Estimates from a network trained on simulations for real and hypothetical materials

We ran ML-r2SCAN shifted to the HSE06 gap on YbGe2Cl7F4 (C2/c) and found that its Abbe number is 43.0.